Machine-learning estimates, not calculations

Crystal, Method, Remark, Result
hexagonal ScB₂ (0001) on orthorhombic PdGe (011), ML-predicted r2SCAN+rVV10, -, ideal work of separation (W_sep) 3.1 J m-2
L12 ScRh₃ (100) on tetragonal LaCuOSe (101), ML-predicted r2SCAN+rVV10, this method failed a lab check: work of separation, ideal work of separation (W_sep) 2.1 J m-2
CsCl-type PrCd (110) on trigonal Er₂O₂Se (01-11), ML-predicted r2SCAN+rVV10, this method failed a lab check: work of separation, ideal work of separation (W_sep) 1.3 J m-2
bcc Na (100) on B2 TbMg (100), ML-predicted r2SCAN+rVV10, -, ideal work of separation (W_sep) 0.9 J m-2
rhombohedral SbI₃ (01-12) on tetragonal KrF₂ (101), ML-predicted r2SCAN+rVV10, -, ideal work of separation (W_sep) 0.4 J m-2
β-Ta₂N (0001) on orthorhombic SnS (100), ML-predicted r2SCAN+rVV10, this method failed a lab check: work of separation, ideal work of separation (W_sep) 2.4 J m-2
monoclinic TiS₃ (10-1) on SiO₂ (001) [P4₁2₁2], ML-predicted r2SCAN+rVV10, -, ideal work of separation (W_sep) 0.9 J m-2
Ni (001) deposited on CeO₂ (111) (fluorite type), ML-predicted r2SCAN+rVV10, this method failed a lab check: a work of adhesion's change between two substrates, separation work 2 J m-2